These calculated values have been blurred a little, so none is exact.

Note on LaOCl on WS2: electron barrier from the lower sheet into the upper with approximate r²SCAN+rVV10 with HSE06 band edges is about 1.48 eV.
Here the electron barrier from the lower sheet into the upper for BiTeBr on In2Se3-down is given by approximate r²SCAN+rVV10 with HSE06 band edges as about -1.37 eV.
[approximate r²SCAN+rVV10 with HSE06 band edges] The electron barrier from the lower sheet into the upper for InSe on BiITe is 0.46 eV.
For a system consisting of MoxW1−xSe2 (x = 0.25)/PtSeS bilayer, the approximate r²SCAN+rVV10 with HSE06 band edges electron barrier from the lower sheet into the upper is 0.54 eV.
For WSeS/MoxW1−xTe2 (x = 0.75) bilayer, approximate r²SCAN+rVV10 with HSE06 band edges gives the electron barrier from the lower sheet into the upper as about -0.7 eV.
Here the electron barrier from the lower sheet into the upper for Mo0.75W0.25Te2 on WS2 is given by approximate r²SCAN+rVV10 with HSE06 band edges as 0.16 eV.
